Within ML-r2SCAN+rVV10 with HSE06 band edges, a film of gold (001) on SrO-terminated cubic perovskite-type strontium titanate (001) is found to have an electron barrier of 1.93 eV.

the cubic TbNiSb (100)/CaFe2O4-type strontium indate (101) interface, coincidence cell 2 was studied in ML-r2SCAN+rVV10 (remark: this method failed a lab check), where its work of separation equals 1.90 J/m².

hexagonal Cu₃Ni₂Ba (P6/mmm) was studied in ML-r2SCAN, where its shear modulus equals 38.4 GPa.

Within ML-HSE06, orthorhombic InCs₂AsTe(010) surface (Pbcm) (from the bulk band edges) is found to have an ionization energy of 3.07 eV.

Within ML-r2SCAN, a film of La₂Sn₅ on aluminum arsenide (001) is found to have an interface energy of 0.10 J/m².

Within ML-r2SCAN+rVV10, glassy Si₀.₆₁Sr₀.₁₉Pb₀.₁₂Al₀.₀₈O₀.₈₀₈N₀.₅₆₁ (remark: a learned potential made the glass) is found to have a density of 3.90 g/cm³.

A dilute Nb solute in cubic rhodium metal (Fm3̄m) was studied in ML-r2SCAN, where its heat of solution from its element equals -2.01 eV.

Ga(010) on B2O3(01−11) (trigonal boria structure) was studied in ML-r2SCAN+rVV10 with HSE06 band edges, where its electron barrier equals 3.46 eV.

Within ML-r2SCAN+U, Bi2AgUBr8 (P-1) is found to have a hole mass of 12.9 m_e.

monoclinic PtAgO₂(102̄) surface (P2/m) was studied in an ML model of the study of adsorption in HSE06+D4 (starting from r2SCAN's structures), where its adsorption energy of N by HSE06+D4 equals 1.06 eV.

ScSb7S16F48 (P1) was studied in ML-r2SCAN+rVV10, where its shear modulus equals 6.8 GPa.

glassy 88.7Y₂O₃–11.3GeO₂ (mol%) was studied in ML-r2SCAN+rVV10 (remark: a learned potential made the glass), where its Young's modulus equals 111 GPa.

Within ML-r2SCAN, orthorhombic Y₂CsF₇ (Cmmm) is found to have a mean electron effective mass of 0.67 m_e.

Within ML-r2SCAN, hexagonal Tc₂Hf₃N₃(123̄1) surface (P6₃/m) is found to have a work function of 3.59 eV.

Within ML-r2SCAN+U, orthorhombic CuKRbF₄ (Cmcm) is found to have a formation energy of -2.55 eV/atom.

Within ML-r2SCAN with HSE06 band edges, F on O's site in Zn2AlO2N (Cmc21) (remark: further charges may be stable) is found to have a transition level above valence band (+1/0) of 3.28 eV.